- a-ITZO (Zn:In:Sn = 58:29:13): ML-DFT-r2SCAN (remark: a learned potential made the glass) total dielectric constant (electronic + ionic) 14.5